{"formula": "InIrS3", "sg": "No. 12", "case": "for T = 300 K", "xc": "ML-r²SCAN", "percent 4-phonon contribution to τ⁻¹ of heat-carrying phonons": 5.8}
{"formula": "CsAgC2", "sg": "No. 131", "case": "for T = 300 K", "xc": "ML-r²SCAN", "percent 4-phonon contribution to τ⁻¹ of heat-carrying phonons": 29.0}
{"formula": "copper thiochromite (CuCr2S4)", "sg": "No. 12", "case": "for T = 300 K", "xc": "ML-r²SCAN", "percent 4-phonon contribution to τ⁻¹ of heat-carrying phonons": 14.8}
{"formula": "CdIn2GeN4", "sg": "I-42m", "case": "at 300 K", "xc": "ML-r2SCAN+rVV10", "percent 4-phonon contribution to τ⁻¹ of heat-carrying phonons": 5.55}
{"formula": "GaAlSe3", "sg": "Cmc21", "case": "at 300 K", "xc": "ML-r2SCAN+rVV10", "percent 4-phonon contribution to τ⁻¹ of heat-carrying phonons": 5.32}
{"formula": "Sn2(BF4)F3", "sg": "P213", "case": "at 300 K", "xc": "ML-r²SCAN", "percent 4-phonon contribution to τ⁻¹ of heat-carrying phonons": 25.2}
{"formula": "La5AgSe8", "sg": "No. 49", "case": "for T = 300 K", "xc": "ML-r2SCAN+rVV10", "percent 4-phonon contribution to τ⁻¹ of heat-carrying phonons": 11.3}
{"formula": "AgScSnTe4", "sg": "No. 82", "case": "for T = 300 K", "xc": "ML-r2SCAN+rVV10", "percent 4-phonon contribution to τ⁻¹ of heat-carrying phonons": 16.2}
{"formula": "Mg3BiSb", "sg": "P3m1", "case": "at 300 K", "xc": "ML-r2SCAN+rVV10", "percent 4-phonon contribution to τ⁻¹ of heat-carrying phonons": 17.6}
{"formula": "C10H7ClN4", "sg": "No. 2", "case": "for T = 300 K", "xc": "ML-r2SCAN+rVV10", "percent 4-phonon contribution to τ⁻¹ of heat-carrying phonons": 20.5}
{"formula": "TlO(OH)", "sg": "No. 31", "case": "for T = 300 K", "xc": "ML-r²SCAN", "percent 4-phonon contribution to τ⁻¹ of heat-carrying phonons": 10.8}
{"formula": "RbKNa2S2", "sg": "No. 99", "case": "for T = 300 K", "xc": "ML-r2SCAN+rVV10", "percent 4-phonon contribution to τ⁻¹ of heat-carrying phonons": 13.5}
{"formula": "NaCr3O8", "sg": "No. 161", "case": "for T = 300 K", "xc": "ML-r2SCAN+U", "percent 4-phonon contribution to τ⁻¹ of heat-carrying phonons": 28.5}
{"formula": "Ba4FeBiO8", "sg": "No. 65", "case": "for T = 300 K", "xc": "ML-r2SCAN+U", "percent 4-phonon contribution to τ⁻¹ of heat-carrying phonons": 11.9}
{"formula": "Ag2ZnGeS4", "sg": "No. 82", "case": "for T = 300 K", "xc": "ML-r2SCAN+rVV10", "percent 4-phonon contribution to τ⁻¹ of heat-carrying phonons": 33.7}
{"formula": "Sc6Os6O17", "sg": "P312", "case": "at 300 K", "xc": "ML-r²SCAN", "percent 4-phonon contribution to τ⁻¹ of heat-carrying phonons": 4.04}
{"formula": "Sr2La2O5", "sg": "P21/c", "case": "at 300 K", "xc": "ML-r²SCAN", "percent 4-phonon contribution to τ⁻¹ of heat-carrying phonons": 12.6}
{"formula": "ZrGeSeS3", "sg": "No. 69", "case": "for T = 300 K", "xc": "ML-r2SCAN+rVV10", "percent 4-phonon contribution to τ⁻¹ of heat-carrying phonons": 6.2}
{"formula": "Ca3Zn3Sb2P6", "sg": "No. 14", "case": "for T = 300 K", "xc": "ML-r²SCAN", "percent 4-phonon contribution to τ⁻¹ of heat-carrying phonons": 8.4}
{"formula": "RbTmTe2", "sg": "No. 166", "case": "for T = 300 K", "xc": "ML-r2SCAN+rVV10", "percent 4-phonon contribution to τ⁻¹ of heat-carrying phonons": 11.8}
{"formula": "Cu2Ga2Se3S", "sg": "C2", "case": "at 300 K", "xc": "ML-r²SCAN", "percent 4-phonon contribution to τ⁻¹ of heat-carrying phonons": 12.7}
{"formula": "Nd4FeOS6", "sg": "No. 186", "case": "for T = 300 K", "xc": "ML-r²SCAN", "percent 4-phonon contribution to τ⁻¹ of heat-carrying phonons": 21.0}
{"formula": "GaSnSbO6", "sg": "No. 102", "case": "for T = 300 K", "xc": "ML-r2SCAN+U", "percent 4-phonon contribution to τ⁻¹ of heat-carrying phonons": 3.07}
{"formula": "Ba6Sc2Al4O15", "sg": "No. 13", "case": "for T = 300 K", "xc": "ML-r²SCAN", "percent 4-phonon contribution to τ⁻¹ of heat-carrying phonons": 9.6}
{"formula": "calcium fluoride (CaF2)", "sg": "No. 61", "case": "for T = 300 K", "xc": "ML-r²SCAN", "percent 4-phonon contribution to τ⁻¹ of heat-carrying phonons": 9.1}
{"formula": "Ca6Bi3P", "sg": "No. 12", "case": "for T = 300 K", "xc": "ML-r2SCAN+rVV10", "percent 4-phonon contribution to τ⁻¹ of heat-carrying phonons": 13.6}
{"formula": "YMo6Se4S4", "sg": "No. 1", "case": "for T = 300 K", "xc": "ML-r2SCAN+rVV10", "percent 4-phonon contribution to τ⁻¹ of heat-carrying phonons": 6.7}
{"formula": "lanthanum fluoride molybdate (LaMoO4F)", "sg": "No. 14", "case": "for T = 300 K", "xc": "ML-r²SCAN", "percent 4-phonon contribution to τ⁻¹ of heat-carrying phonons": 21.6}
{"formula": "Cd3BeSe4", "sg": "No. 215", "case": "for T = 300 K", "xc": "ML-r²SCAN", "percent 4-phonon contribution to τ⁻¹ of heat-carrying phonons": 19.6}
{"formula": "AgMgInSe3", "sg": "No. 21", "case": "for T = 300 K", "xc": "ML-r²SCAN", "percent 4-phonon contribution to τ⁻¹ of heat-carrying phonons": 36.0}
{"formula": "Ba2HfO4", "sg": "No. 12", "case": "for T = 300 K", "xc": "ML-r²SCAN", "percent 4-phonon contribution to τ⁻¹ of heat-carrying phonons": 11.7}
{"formula": "La2Zr2S7", "sg": "Fd-3m", "case": "at 300 K", "xc": "ML-r²SCAN", "percent 4-phonon contribution to τ⁻¹ of heat-carrying phonons": 11.8}